These calculated values have been blurred a little, so none is exact

The complex formed by substitutional La on the Zr site and an O monovacancy (La_Zr–V_O) in baddeleyite (ZrO₂) was studied in approximate HSE06, where its trap level Et − Ev (0/1-) equals 5.14 eV.

Within approximate HSE06, the complex formed by substitutional C on the O site and substitutional F on the O site (C_O–F_O) in polar orthorhombic HfO₂ [Pca2₁] is found to have an Eb for C_O (q = +1) + F_O (q = +1) ⇌ (C_O-F_O) (q = +2) (> 0 is attractive) of 0 eV.

The complex formed by substitutional Si on the Ge site and a Ge monovacancy (Si_Ge–V_Ge) in rutile GeO₂ was studied in approximate HSE06 (remark: Si_Ge–v_Ge(+2) can rearrange into a lower defect; Si_Ge–v_Ge can rearrange into a lower defect; v_Ge(0) can rearrange into a lower defect; the host may rearrange around v_Ge(0); v_Ge can rearrange into a lower defect), where its Eb for Si_Ge (q = 0) + V_Ge (q = 0) + 2 h⁺ ⇌ (Si_Ge-V_Ge) (q = +2) (> 0 is attractive) equals -0.07 eV.

Within approximate HSE06, the complex formed by substitutional vanadium on the Si site and a Si monovacancy in 4H-SiC (remark: vanadium_Si–v_Si can rearrange into a lower defect; v_Si can rearrange into a lower defect) is found to have an Eb for vanadium_Si (q = 0) + V_Si (q = -1) ⇌ (vanadium_Si-V_Si) (q = -1) (> 0 is attractive) of 0.74 eV.

The complex formed by substitutional N on the O site and a Zn monovacancy (N_O–V_Zn) in wurtzite ZnO [P6₃mc] was studied in approximate HSE06 (remark: N_O–v_Zn can rearrange into a lower defect), where its Eb for neutral pair from neutral constituents (> 0 is attractive) equals 2.05 eV.

The complex formed by substitutional B and substitutional Te (B_Si–Te_Si) in Si-I was studied in approximate HSE06, where its Eb for Fermi level at the conduction band minimum (> 0 is attractive) equals 0.41 eV.

B on Ga's site next to interstitial Ga in wurtzite GaN [P63mc] was studied in approximate HSE06 (remark: B_Ga–Ga_i(+3) has rearranged away from the named sites), where its Eb for Fermi level in the middle of the gap (> 0 is attractive) equals 3.4 eV.

The complex formed by substitutional Ca on the Al site and substitutional S on the N site (Ca_Al–S_N) in wurtzite AlN was studied in approximate HSE06, where its Eb for Ca_Al (q = 0) + S_N (q = +1) ⇌ (Ca_Al-S_N) (q = +1) (> 0 is attractive) equals 0.25 eV.

Within approximate HSE06, the complex formed by substitutional N on the O site and an O monovacancy (N_O–V_O) in α-Al₂O₃ [R3̄c] is found to have a trap level Et − Ev (0/1-) of 4.64 eV.

Within approximate HSE06, the complex formed by an Al monovacancy and a H interstitial (V_Al–Hᵢ) in rhombohedral LaAlO₃ [R3̄c] (remark: the host may rearrange around v_Al–H_i(+1)) is found to have an Eb for V_Al (q = 0) + Hᵢ (q = +1) ⇌ (V_Al-Hᵢ) (q = +1) (> 0 is attractive) of 2.29 eV.

The complex formed by substitutional Mg on the Si site and substitutional Zr on the Si site (Mg_Si–Zr_Si) in α-quartz SiO₂ was studied in approximate HSE06 (remark: Mg_Si–Zr_Si(0) has rearranged away from the named sites; the host may rearrange around Mg_Si–Zr_Si(0)), where its trap level Et − Ev (0/2-) equals 3.88 eV.

Pd migration by the vacancy mechanism in TiC [Fm-3m] (rock-salt, on Ti's site, paired with a vacancy of Ti) was studied in approximate r2SCAN (remark: The search reached its limit of time before it had tried every likely hop, so a lower path is likelier than usual; The C atoms round a vacancy of Ti can bond to each other in many ways, of which a search meets only some), where its 3D migration energy barrier Em equals 5.78 eV.

The complex formed by a H interstitial and a H interstitial (Hᵢ–Hᵢ) in h-BN was studied in approximate HSE06, where its trap level Et − Ev (0/2-) equals 5.02 eV.

Within approximate HSE06, the complex formed by substitutional Al on the La site and substitutional N on the O site (Al_La–N_O) in A-La₂O₃ is found to have a trap level Et − Ev (2+/1-) of 1.71 eV.

Within approximate HSE06, the complex formed by substitutional B on the Ga site and a Ga-on-As antisite defect (B_Ga–Ga_As) in zinc-blende GaAs (remark: B_Ga–Ga_As can rearrange into a lower defect) is found to have an Eb for B_Ga (q = 0) + Ga_As (q = -1) ⇌ (B_Ga-Ga_As) (q = -1) (> 0 is attractive) of 0.47 eV.

The complex formed by substitutional B and substitutional Be (B_C–Be_C) in cubic diamond (C) was studied in approximate HSE06, where its Eb for B_C (q = -1) + Be_C (q = +1) ⇌ (B_C-Be_C) (q = 0) (> 0 is attractive) equals 1.98 eV.

Li on Ga's site next to Li on Ga's site in β-Ga2O3 [C2/m] was studied in approximate HSE06 (remark: the host may rearrange around Li_Ga–Li_Ga(+1)), where its Eb for Li_Ga (q = 0) + Li_Ga (q = +1) ⇌ (Li_Ga-Li_Ga) (q = +1) (> 0 is attractive) equals 2.32 eV.